Learned estimates of DFT results for known or invented materials (not calculations)

lanthanum silicon aluminum oxide glass (Si/(La+Si+Al) = 0.19, Al/(La+Si+Al) = 0.12); ML-DFT (r2SCAN) (remark: a learned potential made the glass); formation energy: -3.5 eV/atom
TiN(001) coating on polar orthorhombic hafnia-structured ZrO<sub>2</sub>(100); ML-r2SCAN+rVV10 with HSE06 band edges; electron barrier: 1.2 eV
In3Sb3I2O18F4 (Pmm2); ML-DFT (r2SCAN); shear modulus: 53 GPa
tetragonal BiVO<sub>4</sub> (I4<sub>1</sub>/a, no. 88), Ca at the Bi position; an ML model of the study of a defect (r2SCAN, against HSE06's band edges) (remark: further charges may be stable); defect's formation energy in mid-gap, under the growth that favours it: 0.2 eV